Predictions of a model fitted to DFT.

At the ML-HSE06 + SOC level, In0.125Ga0.875As0.625P0.375/In0.6875Ga0.3125As0.375P0.625 on GaAs(001) (remark: this method failed a lab check) shows an electron barrier from the first layer into the second of -0.3 eV.
At the ML-r²SCAN level, a (10-11) slab of TaSe3O6 [R-3, #148] shows a surface energy of 0.2 J/m².
According to ML-HSE06, In2AgSe [Cmc21, #36] has a predicted band gap of 0.0 eV.
According to ML-r²SCAN, Re2MgN4 [Pnnm, #58] has a shear modulus of 136 GPa.
At the ML-HSE06 + SOC level, InAs/GaAs0.9375P0.0625 on GaAs(001) (remark: this method failed a lab check) shows an electron barrier from the first layer into the second of 0.6 eV.
At the ML-r²SCAN+U level, CrLuSeClO6 [C2/m, #12] shows a predicted band gap of 1.8 eV.
According to ML-r²SCAN, a (11-1) slab of Au2YbB2 [C2/c, #15] has a work function of 3.9 eV.
According to ML-r²SCAN on a learned potential's paths, calcium vacancy hopping in Ni2Ca5 [C2/c, #15] (path: the easiest) has a migration barrier of 0.3 eV.
According to ML-r²SCAN+rVV10, rhombohedral Ca2AsI(0001)/trigonal Si3N4(10-10) (remark: this method failed a lab check) has a work of separation of 0.7 J/m².
According to ML-r²SCAN, Sn5Cu6Zn10K4O25 [P21, #4] has a predicted band gap of 0.8 eV.
At the ML-r²SCAN+rVV10 level, Mo-ended tungsten carbide-structured MoC(0001) covered by Cu(001) (remark: this method failed a lab check) shows a work of separation of 4.0 J/m².
At the ML-r²SCAN level, NbO2F [Cc, #9] shows a hole mass of 2.8 m_e.
At the ML-r²SCAN+rVV10 level, amorphous In66Ti34 oxide (remark: a learned potential made the glass) shows a density of 6.0 g/cm³.
According to ML-r²SCAN+rVV10, Y8Ge3SiS4 [R-3m, #166] has a bulk modulus of 78 GPa.
According to ML-r²SCAN+rVV10, amorphous Ge0.52Si0.27Hf0.17Y0.04O0.83N0.766 (remark: a learned potential made the glass) has a density of 5.2 g/cm³.
At the ML-r²SCAN+rVV10 with HSE06 band edges level, the face-centered cubic Ag(111)/cubic Sc2O3(110) interface (remark: this method failed a lab check) shows an electron barrier of 2.5 eV.
According to ML-r²SCAN, Ga2GeO5 [P-1, #2] has a static dielectric constant of 11.
At the ML-r²SCAN level, UMg2Na3Te6 [C2/m, #12] shows a static dielectric constant of 17.
According to ML-r²SCAN, a (01-11) slab of In2IrAg [P-3m1, #164] has a work function of 4.2 eV.
At the ML-r²SCANh level, CdCaGe2P4 [I-4, #82] (remark: without LO-TO splitting) shows a highest zone-center phonon frequency of 392 cm⁻¹.
At the ML-r²SCAN level, a (100) slab of Ni47Ge16P [I4/mmm, #139] shows a surface energy of 2.1 J/m².
According to ML-r²SCAN+rVV10, Si-ended FeSi-structured CoSi(111) covered by Ni(111) (remark: this method failed a lab check) has a work of separation of 4.0 J/m².
According to ML-r²SCAN, InY5Si2 [I4/mcm, #140] has a formation energy of -0.7 eV per atom.
At the ML-r²SCAN level, a (01-15) slab of TiCr2AlN4 [R-3m, #166] shows a surface energy of 2.0 J/m².
According to ML-r²SCAN, PbClF [P4/nmm] has an electronic permittivity by r2SCAN of 4.3.
According to ML-r²SCAN+rVV10 with HSE06 band edges, Cmcm ZrSi2(021) on P63/mmc CuAlO2(10-10) (remark: this method failed a lab check) has an electron barrier of 1.4 eV.
At the ML-r²SCAN+rVV10 level, PbCs2I2F2 [I4/mmm, #139] shows a mean electron effective mass of 0.5 electron masses.
At the ML-HSE06 + SOC level, a GaP0.4375As0.5625/In0.25Al0.75As0.375Sb0.625 heterostructure (substrate: AlAs(001)) (remark: this method failed a lab check) shows an electron barrier from the first layer into the second of -0.1 eV.
At the ML-r²SCAN level, Sc3BiS6 [P21/m, #11] shows a mean electron effective mass of 1.3 electron masses.
According to ML-r²SCAN+rVV10, N-ended antiperovskite-structured Ti3AlN(111) covered by Pd(111) (remark: this method failed a lab check) has a work of separation of 4.2 J/m².
At the ML-HSE06 + SOC level, GaAs0.9375P0.0625/AlAs0.5P0.5 on GaAs0.6875Sb0.3125(001) (remark: this method failed a lab check) shows an electron barrier from the first layer into the second of 0.0 eV.
According to ML-r²SCAN+rVV10, amorphous Hf0.73Al0.11Sc0.1Y0.06O1.624N0.161 (remark: a learned potential made the glass) has a formation energy of -3.5 eV/atom.